Estimates for ideal, clean interfaces

[surrogate r2SCAN+rVV10] Pm-3m HoRh(111) on P63/mmc Re(0001): interface separation energy = 3.89 J/m²
[surrogate r2SCAN+rVV10] LuPO4(110) on a MoSe2(0001) substrate: interface separation energy = 0.32 J/m²